Rough figures, taken from calculations and perturbed at random.

The approximate HSE06 hybrid DFT prediction for the pairing energy (> 0 is attractive) for (Zn_Cu–v_O)× formed from Zn_Cu× + v_O× of Zn on Cu's site next to a vacancy of O in Cu2O (Pn-3m) is about 0.52 eV.
With the approximate r2SCAN+rVV10 with HSE06 band edges functional, the conduction band offset (Cs2Se3 relative to PbTiO3) for Cmc21 Cs2Se3(010) on P4mm PbTiO3(100) works out to -0.33 eV.
The E(solute at interface) − E(solute in bulk Si0.75Ge0.25) for S in place of Ge or Si at the interface of Si0.75Ge0.25 on Si(110) (1.19×10¹⁴ per cm²) (remark: the alloy is an ordered stand-in), according to approximate HSE06 hybrid DFT, is about 0.07 eV.
Property: pairing energy (> 0 is attractive) for (Au_Si–Li_i)× formed from Au_Si′ + Li_i•; system: Au on Si's site next to interstitial Li in diamond cubic Si (Fd-3m); approximate r2SCAN meta-GGA value: about 0.65 eV.
For a system consisting of B on Si's site next to a vacancy of Ge in zinc-blende SiGe (F-43m, an ordered alloy) (remark: B_Si–v_Ge(+1) can rearrange into a lower defect; B_Si–v_Ge(0) can rearrange into a lower defect; at or just beyond a band edge in HSE06), the approximate HSE06 hybrid DFT trap level Et − Ev (+1/0) is about 0.35 eV.
Method: approximate r2SCAN meta-GGA; property: metastable trap level Et − Ev (-2/-3); structure: the H_i–v_Si center in HfSiO4 (I41/amd); value: 2.14 eV.
According to approximate HSE06 hybrid DFT, the pairing energy (> 0 is attractive) for neutral defects for the Mg_Ga–In_Ga center in beta-Ga2O3 equals about 0.1 eV.
Result for the In_Ga–As_N center in wurtzite GaN, approximate r2SCAN meta-GGA level, E(d = 3.73 Å) − E(nearest pair) for q = 0 (lowest found): -0.47 eV.
With exchange and correlation described by approximate r2SCAN+rVV10 with HSE06 band edges, the conduction band offset (GaS relative to Mo0.75W0.25Se2) for GaS on Mo0.75W0.25Se2 is 0.8 eV.
Approximate HSE06 hybrid DFT | the Te_P–O_P center in zinc-blende GaP (remark: the host may rearrange around O_P–Te_P(0)) | pairing energy (> 0 is attractive) for neutral defects | about 1.8 eV
If approximate r2SCAN+rVV10 with HSE06 band edges is used for tantalum pentoxide (110) [C2/c]/tin monoxide (001) [P4/nmm], the resulting valence band offset (Ta2O5 relative to SnO) is -2.27 eV.
System: the Ti_Hf–Si_Hf center in m-HfO2 (remark: Si_Hf–Ti_Hf(-4) may not be converged; some electrons of Si_Hf(-2) may be the host's own); functional: approximate HSE06 hybrid DFT; pairing energy (> 0 is attractive) for Fermi energy at the conduction band edge: -0.36 eV.
The approximate r2SCAN meta-GGA result for the three-dimensional migration energy of vacancy-mediated silicon diffusion on the aluminum sublattice in fcc Al is 0.7 eV.
Going by approximate HSE06 hybrid DFT, the pairing energy (> 0 is attractive) for neutral defects for the O_N–B_N center in h-BN should be 2.9 eV.
